the a-Hf0.6Si0.4O1.22N0.52/GaAs heterojunction was studied in ML-r2SCAN with hybrid band edges (remark: a learned potential made the glass; this method failed a lab check), where its conduction band discontinuity ΔEc (positive if higher in Hf0.6Si0.4O1.22N0.52) equals 1.99 eV.